Surrogate-model predictions

Q: What does estimated r²SCAN+rVV10 give for hexagonal niobium nitride (10-10) on top of silicon carbide (100) (F-43m) (remark: this method failed a lab check: work of separation)?
A: The work per unit area to separate the interface into two free surfaces is 2.48 J/m2.

Task: estimate the estimated r²SCAN+rVV10 result for Ti₂GaN(0001) on top of samarium oxysulfide (0001) (remark: this method failed a lab check: work of separation).
Answer: work per unit area to separate the interface into two free surfaces 2.74 J/m2

Q: What does estimated r²SCAN+rVV10 give for yttrium platinum antimonide (100) on top of potassium hexachloropalladate(IV) (100)?
A: The work per unit area to separate the interface into two free surfaces is 0.67 J/m2.

Task: estimate the estimated r²SCAN+rVV10 result for rhodium(III) sulfide (100) on top of indium nitride (11-20).
Answer: work per unit area to separate the interface into two free surfaces 1.8 J/m2